Estimates for ideal, clean interfaces

P6/mmm La10Si8O3(10-10) on P-31m Ta2N(0001) was studied in estimated r²SCAN+rVV10, where its work of separation (WoS) equals 3.15 J/m2.
Within estimated r²SCAN+rVV10, I4/mmm WSi<sub>2</sub>(110) on Pm-3n Nb<sub>3</sub>Sn(111) is found to have a work of separation (WoS) of 4.27 J/m2.
P-4m2 AlInAs<sub>2</sub>(100) [zincblende (110)] on Fd-3m Mg<sub>2</sub>GeO<sub>4</sub>(110) was studied in estimated r²SCAN+rVV10, where its work of separation (WoS) equals 2.29 J/m2.
Within estimated r²SCAN+rVV10, P-6m2 MoP(10-10) on Pnma PbBr<sub>2</sub>(100) (remark: this method failed a lab check: work of separation) is found to have a work of separation (WoS) of 0.42 J/m2.
Within estimated r²SCAN+rVV10, I4<sub>1</sub>/amd YPO<sub>4</sub>(110) on P4<sub>2</sub>/mnm TiO<sub>2</sub>(110) is found to have a work of separation (WoS) of 0.32 J/m2.
Pm-3m MgPd(111) on Fm-3m Na2O(111) was studied in estimated r²SCAN+rVV10 (remark: this method failed a lab check: work of separation), where its work of separation (WoS) equals 1.02 J/m2.
Within estimated r²SCAN+rVV10, I4/mmm Ba<sub>2</sub>PbO<sub>4</sub>(001) on F-43m BeS(100) is found to have a work of separation (WoS) of 1.69 J/m2.
Within estimated r²SCAN+rVV10, I4/mmm Ba<sub>2</sub>ZnN<sub>2</sub>(110) on P-3m1 Ho<sub>2</sub>O<sub>2</sub>Se(0001) is found to have a work of separation (WoS) of 0.78 J/m2.
I4/mmm TiGa<sub>3</sub>(001) on Fm-3m MgSe(100) was studied in estimated r²SCAN+rVV10 (remark: this method failed a lab check: work of separation), where its work of separation (WoS) equals 1.48 J/m2.
P-3m1 Ag2F(10-10) on P-3m1 Rb2PtC2(10-10) was studied in estimated r²SCAN+rVV10 (remark: this method failed a lab check: work of separation), where its work of separation (WoS) equals 0.58 J/m2.
Pm-3m TmIn<sub>3</sub>(100) on Pnma NiSi(001) was studied in estimated r²SCAN+rVV10, where its work of separation (WoS) equals 2.42 J/m2.
Within estimated r²SCAN+rVV10, R-3m LaCuO<sub>2</sub>(01-12) on I-42d CdGeAs<sub>2</sub>(100) is found to have a work of separation (WoS) of 0.87 J/m2.
Fd-3m LaRh<sub>2</sub>(110) on Im-3m Fe(110) was studied in estimated r²SCAN+rVV10, where its work of separation (WoS) equals 3.49 J/m2.
Within estimated r²SCAN+rVV10, P6/mmm ScB<sub>2</sub>(10-11) on R-3m CdCl<sub>2</sub>(0001) (remark: this method failed a lab check: work of separation) is found to have a work of separation (WoS) of 0.44 J/m2.
Within estimated r²SCAN+rVV10, Cmcm LaRh(010) on P6/mmm CoSn(10-10) is found to have a work of separation (WoS) of 2.52 J/m2.
Within estimated r²SCAN+rVV10, P6/mmm YCu<sub>5</sub>(0001) on F-43m BP(110) (remark: this method failed a lab check: work of separation) is found to have a work of separation (WoS) of 2.69 J/m2.